Approximate values from a learned model for real and hypothetical materials.

With ML-r2SCAN, we obtain for tetragonal Ag2CdGeSe4 [I-42m, No. 121] a polaron binding energy for holes of 11.4 meV. With ML-r2SCAN, we obtain for orthorhombic RaGa2O4 [Imma, No. 74] a polaron binding energy for holes of 288 meV. Calculations on As3N5 [R3m] with ML-r2SCAN yield a polaron binding energy for holes of 103 meV. With ML-r2SCAN, we obtain for TlHgSbO3 [C2/c] a polaron binding energy for holes of 102 meV. Calculations on Ce2Te4O11 [C2/c] with ML-r2SCAN yield a polaron binding energy for holes of 304 meV. With ML-r²SCAN+rVV10 and r²SCAN, we obtain for orthorhombic K2Na6AlAgP4 [Ibam, No. 72] a polaron binding energy for holes of 63 meV. With ML-r2SCAN, we obtain for monoclinic NdSc3O6 [C2/c, No. 15] a polaron binding energy for holes of 279 meV. Calculations on monoclinic Ba2InV3O11 [P2_1/c, No. 14] with ML-r2SCAN yield a polaron binding energy for holes of 333 meV. Calculations on cubic VRhSn [F-43m, No. 216] with ML-r2SCAN yield a polaron binding energy for holes of 8.2 meV. Calculations on monoclinic Rb2SrNpS4 [P2/m, No. 10] with ML-r²SCAN+rVV10 and r²SCAN yield a polaron binding energy for holes of 96 meV. Calculations on rhombohedral RaTiO3 [R3m, No. 160] with ML-r2SCAN yield a polaron binding energy for holes of 244 meV. With ML-r2SCAN, we obtain for orthorhombic Ba2CaO3 [Immm, No. 71] a polaron binding energy for holes of 252 meV. Calculations on Gd2Ni2O5 [P-1] with ML-r2SCAN yield a polaron binding energy for holes of 201 meV. Calculations on Na3Sr3GaSb4 [P63mc] with ML-r²SCAN+rVV10 and r²SCAN yield a polaron binding energy for holes of 16.6 meV. Calculations on Na2ZrS3 [Cmce] with ML-r2SCAN yield a polaron binding energy for holes of 92 meV. Calculations on triclinic BeInAlTe2Se2 [P1, No. 1] with ML-r²SCAN+rVV10 and r²SCAN yield a polaron binding energy for holes of 20.4 meV. With ML-r2SCAN, we obtain for cubic ordered Mg0.25Cd0.75Se [P-43m, No. 215] a polaron binding energy for holes of 35 meV. Calculations on Mg5SrO6 [C2/m] with ML-r2SCAN yield a polaron binding energy for holes of 367 meV. Calculations on monoclinic CuGaTeS [Cc, No. 9] with ML-r2SCAN yield a polaron binding energy for holes of 9.5 meV. Calculations on monoclinic LaPSe3 [P2_1/m, No. 11] with ML-r²SCAN+rVV10 and r²SCAN yield a polaron binding energy for holes of 29 meV. With ML-r2SCAN, we obtain for orthorhombic MgB2C2 [Pnnm, No. 58] a polaron binding energy for holes of 50 meV. Calculations on tetragonal KBeN [P4_122, No. 91] with ML-r2SCAN yield a polaron binding energy for holes of 245 meV. With ML-r2SCAN, we obtain for hexagonal BaThN2 [P6_3/mmc, No. 194] a polaron binding energy for holes of 91 meV. Calculations on monoclinic CuNiMoO5 [C2/c, No. 15] with ML-r2SCAN yield a polaron binding energy for holes of 170 meV.